Estimates from a network trained on simulations for materials that may not exist:

We ran ML-DFT (r2SCAN) on CaY4N5 in Immm, no. 71 and found that its resistivity at 300 K is 65 μΩ cm.